| Formula | Symmetry | Functional | Worst-axis resistivity scaling figure of merit ρ0 × λ [×10⁻¹⁶ Ω m²] |
|---|---|---|---|
| Sr2La6Sc3Au | P-31m | ML-r2SCAN | 46.5 |
| Ca3GeAs | P2_1/m | ML-r²SCAN+rVV10 | 355 |
| AlIn4Ir3Au12 | P4/nmm | ML-r2SCAN | 23.7 |
| Y2Pt6GaB | P1 | ML-r2SCAN | 36.4 |